Approximate values from a learned model for possibly hypothetical materials (not simulated directly).

ML-r²SCAN predicts that Ca2Ti6Al2Cu9Ni4 (space group Pm-3m) has a predicted VBM–CBM gap of 0.00 eV.